At the ML-r²SCAN level, Sc2Sr6B [R-3m] shows a compression modulus of 17.5 GPa.

According to ML-r²SCAN, a NiIn electrode on a-HfO2 (remark: a learned potential made the glass) has a rigid work of separation of 0.49 J/m2.

According to ML-r2SCAN+rVV10, SnGe2Te3 [Cm] has an isotopically pure average lattice thermal conductivity at 300 K (r2SCAN, BTE) of 2.08 W/m-K.

At the ML-r2SCAN+rVV10 level, the (10-10) La3BiTe3 surface [R-3] shows a VBM depth below vacuum of 4.46 eV.

According to ML-r2SCAN+rVV10 with HSE06 band edges, ruthenium (0001) deposited on strontium molybdate (112) has a Schottky barrier to the conduction band of 1.07 eV.

At the ML-r²SCAN level, CsTlZnF4 [P21/m] shows an electron band mass of 0.90 m0.

According to ML-r²SCAN, the a-SiO2/a-HfO2 heterostructure with a ternary oxide interlayer of 50 cation% Nb and 50 cation% Bi (remark: a learned potential made the glass; this method failed a lab check; the HfO2 is largely crystalline) has a change in threshold voltage of -0.434 V.

At the ML-r²SCAN level, CsIO4 [I41/a] shows an elastic shear modulus of 7.7 GPa.

According to ML-r2SCAN+rVV10, the (211) Pa2CuC2 surface [I4/mmm] has a γ_surf of 1.94 J/m2.

According to ML-r2SCAN+rVV10, C8H10FN3O5 [P21] has an effective hole mass of 11.6 m0.

According to ML-r2SCAN+rVV10, Sr2UP3 [C2/m] (remark: without LO-TO splitting) has a highest phonon wavenumber at q = 0 (without LO–TO splitting) of 297 1/cm.

At the ML-r2SCAN+rVV10 level, Tl2NpSbS4 [P2/m] shows an E_form of -0.92 eV atom⁻¹.

According to ML-r²SCAN, Y4SiO8 [I4/m] has a static dielectric constant ε0 of 15.8.

According to ML-r²SCAN, Sc7Co2S2 [Imm2] has a Drude plasma frequency of 1.40 eV.

According to an ML model of an optimally tuned hybrid with spin-orbit coupling, B(NO3)3 [P21/c] has an estimated energy band gap of 7.91 eV.

According to ML-r2SCAN+rVV10 with HSE06 band edges, CuAu (101) deposited on Sr-terminated strontium hafnate (101) has a Schottky barrier to the conduction band of 2.98 eV.

At the ML-r2SCAN+rVV10 level, a film of tungsten diphosphide (021) on rhombohedral lanthanum aluminate (0001) (remark: this method failed a lab check) shows a work of separation of 0.94 J/m2.

According to ML-r2SCAN+rVV10, a-In0.66Ga0.25Sn0.09O1.55 (remark: a learned potential made the glass) has a Young's modulus of elasticity of 112 GPa.

At the ML-r²SCAN level, La2AlMoO6 [P21/c] shows an elastic shear modulus of 83 GPa.

At the ML-r²SCAN level, Sc4PdPt5 [C2/m] shows a compression modulus of 154 GPa.

At the ML-r²SCAN level, the a-SiO2/a-HfO2 heterostructure with a ternary oxide interlayer of 75 cation% Ce and 25 cation% Ge (remark: a learned potential made the glass; this method failed a lab check; the HfO2 is largely crystalline) shows a change in threshold voltage of -0.467 V.

At the ML-DD-RSH-CAM with spin-orbit coupling level, Ba2P2Se6 [P21/c] shows an estimated energy band gap of 3.74 eV.

According to ML-r2SCAN and r2SCAN+rVV10, Zn2PbP4 [Fdd2] has a high-frequency dielectric constant ε∞ of 13.2.

At the ML-r2SCAN with HSE06 band edges level, Ti vacancy in Ti3Ni4Bi4 [I-42m] (in the growth that favours it most) (remark: further charges may be stable) shows a formation energy (EF = Eg/2) of 1.92 eV.